Within ML-r2SCAN+rVV10 shifted to the HSE06 gap, SrMg5Bi4 (space group P-3m1) is found to have an α_dir(589 nm) of 17.6 per μm.